Task: estimate the ML-r2SCAN with HSE06 band edges result for TiRu on Ge(110) (remark: this method failed a lab check).
Answer: barrier height ΦBn 0.48 eV

Task: estimate the ML-r2SCAN+U result for Cs3VCl6·4H2O [#71].
Answer: shear modulus G 6.7 GPa

Task: estimate the ML-r²SCAN result for Sr2HfSnO6 [#225].
Answer: estimated band gap 4.82 eV

Task: estimate the ML-HSE result for hydrogen at an interstitial site in CaCuAs [#194] (remark: further charges may be stable).
Answer: acceptor ionization energy (0/−) 0.00 eV

Q: What does ML-HSE give for Ag5GeSbAsSe6 [#31]?
A: The estimated band gap is 0.00 eV.

Q: What does ML-r²SCAN give for Pt3Cu3Ga2 [#229]?
A: The estimated band gap is 0.00 eV.

Q: What does ML-r2SCAN+rVV10 give for Tl4LuSbCl12 [#123]?
A: The effective mass (holes) is 1.44 m0.

Q: What does ML-r2SCAN+rVV10 give for InSe (0001) (P63/mmc) on InF3 (01-12) (R-3c) (remark: this method failed a lab check)?
A: The interface separation energy is 0.23 J m-2.

Q: What does ML-r²SCAN give for the SiGe (100)/Mo3Si interface?
A: The areal energy density of the interface is 1.48 J m-2.

Task: estimate the ML-r²SCAN result for amorphous In68Mg17W15 oxide (remark: a learned potential made the glass).
Answer: total dielectric constant (electronic + ionic) 16.5

Task: estimate the ML-r2SCAN+rVV10 result for PaN (100) (Fm-3m) on InP (110) (F-43m) (remark: this method failed a lab check).
Answer: interface separation energy 1.67 J m-2

Task: estimate the ML-r2SCAN+rVV10 result for Pt (111) (Fm-3m) on Na2PtO2 (001) (Immm) (remark: this method failed a lab check).
Answer: interface separation energy 1.03 J m-2

Q: What does ML-r2SCAN+rVV10 give for LiPb (11-20) (R-3m) on CdS (0001)A (P63mc) (remark: this method failed a lab check)?
A: The interface separation energy is 0.95 J m-2.

Task: estimate the ML-r²SCAN result for amorphous silicon magnesium lanthanum oxynitride (Si0.6Mg0.23La0.17O0.951N0.49) (remark: a learned potential made the glass).
Answer: energy of formation -2.40 eV/atom

Q: What does ML-r2SCAN on a learned potential's paths give for C migration by the interstitial mechanism in La5HfC5 [C2/m] (path: the easiest)?
A: The E_mig is 1.16 eV.

Task: estimate the ML-r²SCAN result for crystalline HfC/amorphous HfSiO4 (remark: a learned potential made the glass).
Answer: work per unit area to separate the interface without relaxation 1.23 J m-2

Task: estimate the ML-r2SCAN with HSE06 band edges result for the O-terminated diamond (110)/Sn4As3 interface (remark: this method failed a lab check).
Answer: barrier height ΦBn 3.53 eV

Task: estimate the ML-HSE result for Cl on O's site in MgZn3O4 [Cm] (remark: further charges may be stable).
Answer: acceptor ionization energy (0/−) 3.55 eV

Task: estimate the ML-r²SCAN result for the (110) surface of Nd3WCr2Ga12 [Cmmm].
Answer: surface energy γ 1.24 J m-2

Q: What does ML-HSE give for substitutional silicon on the vanadium site in VO(AsO4) [#85] (remark: further charges may be stable)?
A: The acceptor ionization energy (0/−) is 1.71 eV.

Q: What does ML-HSE06 with spin–orbit coupling give for the GaAsP (P content 50%)/GaAsP (P content 62.5%) heterojunction on a (001) GaAs0.9375Sb0.0625 substrate (remark: this method failed a lab check)?
A: The conduction-band edge of GaAs0.375P0.625 above that of GaAs0.5P0.5 is -0.05 eV.

Task: estimate the ML-r2SCAN+rVV10 result for Bi7Ta3O18 [#1].
Answer: E_f -2.07 eV/atom

Task: estimate the ML-HSE result for W on Sr's site in SrHfO3 [Pnma] (remark: further charges may be stable).
Answer: ε(+/0) − Ev 4.56 eV

Task: estimate the ML-r²SCAN result for a (001)-oriented surface of MgZn2MnS4 [#121].
Answer: valence band maximum below the vacuum level 6.01 eV